ML estimates (not simulated directly).

Formula  Space group  Theory  Remark  Result
a-Nb17.1Si13.4O69.5  -  ML-r2SCAN+rVV10  a learned potential made the glass  material density 3.29 g/cm³
a-Si–La–O–N (35 at.% Si, 4.3 at.% La, 29.1 at.% O and 31.6 at.% N)  -  ML-r2SCAN+rVV10  a learned potential made the glass  energy of formation ΔEf -1.99 eV atom⁻¹
amorphous Ti39Co37Ta16Y8 oxide  -  ML-r2SCAN+rVV10  a learned potential made the glass  energy of formation ΔEf -2.87 eV atom⁻¹
MnV6Zn2Fe2CoPd4  P4mm  ML-r²SCAN  -  shear modulus 64 GPa
tin dioxide (100) [P4_2/mnm]/aluminum phosphide (110) [F-43m]  -  ML-r2SCAN+rVV10  this method failed a lab check  separation work 1.69 J m-2
Ir4Ta3Zr2(110) slab  Pnma  ML-r²SCAN  -  WF 4.10 eV
amorphous SiO2/HfO2 with an oxide layer of 50% Ge and 50% Sm  -  ML-r²SCAN  a learned potential made the glass; this method failed a lab check; the HfO2 is largely crystalline  threshold voltage shift ΔVth -0.263 V
amorphous La84Y9Co7 oxynitride with 66% N  -  ML-r2SCAN+rVV10  a learned potential made the glass  E-modulus 66 GPa